Calculated results with some random noise added

Crystal, Space group, System, Method, Result
wurtzite gallium nitride, No. 186, C–Ge defect pair (C_Ga–Ge_Ga), approximate HSE06, "association energy (Fermi level at the valence band maximum, positive = bound) -0.44 eV"
monoclinic hafnium oxide, -, Ba–Ti defect pair (Ba_Hf–Ti_Hf), approximate HSE06, "association energy ((Ba_Hf-Ti_Hf)^{3-} from Ba_Hf^{2-} + Ti_Hf^{-}, positive = bound) -0.03 eV"